{"formula": "Zr5ScTa2Ga", "sg": "C2", "xc": "ML-r²SCAN", "C13 [GPa]": 81}